Estimates from a network trained on simulations for real and hypothetical materials (not simulated directly):

[ML-HSE06] Ga2Lu2O7Zn [Pc]: predicted energy band gap = 4.27 eV
[ML-HSE06] BaNi2Si2Sr [P4mm]: predicted energy band gap = 0.00 eV
[ML-HSE06] C7Ge [R-3m]: predicted energy band gap = 0.00 eV
[ML-HSE06] Bi19Gd3O39Se3 [C2/m]: predicted energy band gap = 3.05 eV
[ML-HSE06] Cu3NiO6 [R-3]: predicted energy band gap = 0.47 eV
[ML-G0W0 with spin-orbit coupling] LaLiS2 [P-1]: predicted energy band gap = 3.53 eV
[ML-DD-r2SCANH with spin-orbit coupling] Cd7SnTe8 [F-43m]: predicted energy band gap = 1.08 eV
[ML-HSE06] BrCa2Cl3 [C2/m]: predicted energy band gap = 6.28 eV
[ML-HSE06 with spin-orbit coupling] As2S10Zn5 [C222]: predicted energy band gap = 2.31 eV
[ML-HSE06] BaO4S [P2_1/c]: predicted energy band gap = 7.94 eV
[ML-HSE06] BiSe6Y3 [Pnnm]: predicted energy band gap = 1.67 eV
[ML-HSE06] NbNi2S3 [P2_1/m]: predicted energy band gap = 0.00 eV
[ML-HSE06] S8Zr5 [C2/m]: predicted energy band gap = 0.00 eV
[ML-HSE06] Bi2PdS5Sn [Cmc2_1]: predicted energy band gap = 0.35 eV
[ML-HSE06] Br2Cl2CsOTa [C2]: predicted energy band gap = 3.60 eV
[ML-HSE06] CsLu10Na5O18 [C2/m]: predicted energy band gap = 5.05 eV
[ML-HSE06] BiPPoSSe [R-3m]: predicted energy band gap = 0.61 eV
[ML-HSE06] SSr2Te [R-3m]: predicted energy band gap = 2.36 eV
[ML-G0W0 with spin-orbit coupling] Cs2GeO6Pd3 [R-3m]: predicted energy band gap = 3.12 eV
[ML-HSE06] Cu2Ir4N13 [P-1]: predicted energy band gap = 0.00 eV
[ML-GW (G0W0@HSE06)] Ca3O16Pd4Ti2Zn [P2/m]: predicted energy band gap = 2.77 eV
[ML-GW (G0W0@r2SCAN)] C24H27NO6 [P1]: predicted energy band gap = 5.65 eV
[ML-HSE06] BaLaAlTiO6 [P4mm]: predicted energy band gap = 3.86 eV
[ML-HSE06] NiIn3O6 [C2/m]: predicted energy band gap = 1.90 eV